Learned estimates of DFT results for known or invented materials:

Crystal	Method	Interfacial energy γ [J/m^2]
In2AsP(001)–Hf5Ge3 interface	ML-r²SCAN	-0.06
AlP(110)–Ru interface	ML-r²SCAN	1.23
TaNi3 on c-BN(110)	ML-r²SCAN	3.89
SiGe(110)–Fe3Si interface	ML-r²SCAN	2.13
Ir on ZnO(10-10)	ML-r²SCAN	2.59
ErSi on InAs(110)	ML-r²SCAN	-0.28
ZrOs on AlAs(110)	ML-r²SCAN	0.90
NiSi2 on c-BN(110)	ML-r²SCAN	3.53
Ge(110)–LaSi interface	ML-r²SCAN	-0.41
BAs(001)–ScAs interface	ML-r²SCAN	1.13
Si(111)–YTe interface	ML-r²SCAN	0.31
Si(111)–ZrRh3 interface	ML-r²SCAN	-1.30
Si(001)–Sn4As3 interface	ML-r²SCAN	0.64
AlGaN2(10-10)–Nb3Au interface	ML-r²SCAN	1.16
GaP(001)–HfN interface	ML-r²SCAN	1.17
Ge(111)–ErS interface	ML-r²SCAN	0.40
GaN(0001)–Ti3SiC2 interface	ML-r²SCAN	-1.46
β-Ga2O3(100)–V3Sb interface	ML-r²SCAN	0.25
Ge(110)–LaNi3 interface	ML-r²SCAN	-0.95
β-Ga2O3(100)–K interface	ML-r²SCAN	-1.24
Y5Sn3 on GaP(001)	ML-r²SCAN	-0.69
Ga2AsSb(001)–V3Ir interface	ML-r²SCAN	1.23
CdTe(001)–Ta interface	ML-r²SCAN	0.72
Hf4CuSi4 on Si(001), with segregated Se	ML-r²SCAN	1.04
6H-SiC(000-1)–IrO2 interface	ML-r²SCAN	-3.83
ScGa2 on InGaP2(001)	ML-r²SCAN	0.12
Si(001)–CaAu5 interface, with Sn segregation	ML-r²SCAN	0.32
Ge(111)–ZrN interface	ML-r²SCAN	1.51
AlAs(001)–Ir2Si interface	ML-r²SCAN	0.81
AlN(10-10)–V3Si interface	ML-r²SCAN	2.41
c-BN(110)–Re2P interface	ML-r²SCAN	3.92
6H-SiC(000-1)–PtSn4 interface	ML-r²SCAN	1.58